ML estimates (not calculations).

## Li3Sr2USe6 (space group C2/m, No. 12)
ML-HSE06 results
estimated band gap: 2.29 eV

## trigonal Se<sub>3</sub>BiC<sub>2</sub> (space group P321)
ML-HSE06 results
estimated band gap: 1.49 eV

## monoclinic Ba<sub>3</sub>ZnMo<sub>4</sub>O<sub>8</sub>F<sub>16</sub> (space group P2<sub>1</sub>/m)
ML-HSE06 results
estimated band gap: 4.85 eV

## triclinic C<sub>10</sub>H<sub>10</sub>N<sub>4</sub>O<sub>2</sub>S<sub>2</sub> (space group P-1)
ML-HSE06 results
estimated band gap: 3.55 eV

## triclinic C<sub>15</sub>H<sub>24</sub>N<sub>2</sub>O<sub>4</sub> (space group P1)
ML-HSE06 results
estimated band gap: 5.42 eV

## monoclinic Na<sub>7</sub>(CN)Br<sub>6</sub> (space group Cm)
ML-HSE06 results
estimated band gap: 5.40 eV

## triclinic Ba<sub>2</sub>Sr<sub>4</sub>Li<sub>3</sub>InGa<sub>2</sub>Te<sub>9</sub> (space group P1)
ML-HSE06 results
estimated band gap: 1.55 eV

## tetragonal Y<sub>3</sub>Cu<sub>2</sub>B<sub>2</sub>N<sub>3</sub> (space group I4/mmm)
ML-HSE06 results
estimated band gap: 0.00 eV